Surrogate-model predictions

| Compound | Method | Remark | Result |
|---|---|---|---|
| PaIr3(100) [Pm-3m]/SnF4(001) [I4/mmm] | ML-predicted r²SCAN+rVV10 | this method failed a lab check: work of separation | work of separation per unit area 1.8 J m-2 |
| P63/mmc Zr2N2S(0001) on P-3m1 CaZn2As2(0001) | ML-predicted r²SCAN+rVV10 | - | work of separation per unit area 0.7 J m-2 |
| Ni(001) on ThO2(111) (fluorite structure) | ML-predicted r²SCAN+rVV10 | this method failed a lab check: a work of adhesion's change between two substrates | interface separation energy 1.6 J m-2 |
| Rb2PtS2(011) [Immm]/CuSbS2(001) [Pnma] | ML-predicted r²SCAN+rVV10 | - | work of separation per unit area 0.5 J m-2 |
| Ti(0001) [P6_3/mmc]/YF3(101) [Pnma] | ML-predicted r²SCAN+rVV10 | this method failed a lab check: work of separation | work of separation per unit area 1 J m-2 |
| CuGaSe2(101) [I-42d]/TlBr(110) [Pm-3m] | ML-predicted r²SCAN+rVV10 | - | work of separation per unit area 0.4 J m-2 |
| Ca(001)–YSi(010) interface | ML-predicted r²SCAN+rVV10 | this method has passed no lab check, and failed one on pairs that react | interface separation energy 1.2 J m-2 |
| Ru(10-10) [P6_3/mmc]/Ca2PI(0001) [R-3m] | ML-predicted r²SCAN+rVV10 | this method failed a lab check: work of separation | work of separation per unit area 0.8 J m-2 |
| YCu5(0001) [P6/mmm]/NbRu(110) [P4/mmm] | ML-predicted r²SCAN+rVV10 | - | work of separation per unit area 3.8 J m-2 |
| HfTe5(010) [Cmcm]/Nb2AlC(0001) [P6_3/mmc] | ML-predicted r²SCAN+rVV10 | - | work of separation per unit area 2.2 J m-2 |
| ScRh3(110) [Pm-3m]/Ga(001) [Cmce] | ML-predicted r²SCAN+rVV10 | - | work of separation per unit area 4.2 J m-2 |
| BAs(110) [F-43m]/Cs2PtCl6(110) [Fm-3m] | ML-predicted r²SCAN+rVV10 | - | work of separation per unit area 0.3 J m-2 |
| P63/mmc Zr(10-10) on R-3m AgScO2(01-12) | ML-predicted r²SCAN+rVV10 | this method failed a lab check: work of separation | work of separation per unit area 3.1 J m-2 |
| FeAl6(100) [Cmcm]/TiSb2(101) [I4/mcm] | ML-predicted r²SCAN+rVV10 | - | work of separation per unit area 1.7 J m-2 |
| Mo3B2(100) [P4/mbm]/Cs(110) [Im-3m] | ML-predicted r²SCAN+rVV10 | - | work of separation per unit area 0.9 J m-2 |
| Ti2AlC(0001) [P6_3/mmc]/YGe3(001) [Cmcm] | ML-predicted r²SCAN+rVV10 | - | work of separation per unit area 3.5 J m-2 |